Estimates, from a fitted model

compound | ML-estimated optical refractive index
Li2TiTlF6: 1.6
YAlZnS4: 2.3
K2Ni2Cr3O12: 2.0
DyAgS2: 2.6
P-1 TeMoSe5: 3.6
Sr2ZrBr2O3: 1.9
P-1 LiCoAsHS5: 2.4
P2_12_12_1 Rb2Ba2S3O12: 1.6
CoP2O4: 1.8
Pnnm Mn3Co2O6: 2.4
EuZnCl4: 1.7
Na2Ca2Se3O12: 1.6
Ca2MgTa2(H2O5)2: 1.9
Na2CrH4: 1.9
OSe: 2.1
NaNd3Br10: 2.0
Rb2Mg2Zn3Ag3F15: 1.5
CsZnF3: 1.5
RbScMo2O8: 1.8
Ibam Cs3InAs2: 2.8
Cs2Cd3SnBr12: 1.8
CsF3Mg: 1.5
P2_1 O5Pb3Sn: 2.4
VCdRuF11: 1.6